Learned estimates of DFT results for real and hypothetical materials (not calculations)

Within ML-r2SCAN+rVV10, a-HfAlON (24.2 at.% Hf, 16.8 at.% Al, 29.5 at.% O and 29.5 at.% N) (remark: a learned potential made the glass) is found to have a mean cation coordination number of 5.2.
As1 Ba1 Mg1 Sb1 Sr1 (Cmc2$_1$, orthorhombic) was studied in ML-r2SCAN+rVV10 and r2SCAN, where its maximum squared thickness-shear coupling factor equals 7 %.
Within ML-r2SCAN+rVV10 with HSE06 band edges, MgTe$_2$(100) on a Sn$_3$N$_4$(10-10) [P31c] substrate is found to have a conduction-band edge of MgTe$_2$ above that of Sn$_3$N$_4$ of 1.1 eV.
Al4 Sn1 Te7 (Pmn2$_1$, orthorhombic) was studied in ML-r2SCAN+rVV10 shifted to the HSE06 gap, where its zero-frequency electronic refractive index equals 2.8.